Compound & Symmetry & Method & Shear modulus [GPa] \\
\hline
MgNiSnO4 & Imma & ML-r2SCAN meta-GGA & 70 \\
NiCl$_{2}$·2H$_{2}$O & No. 12 & ML-r2SCAN+U & 12.3 \\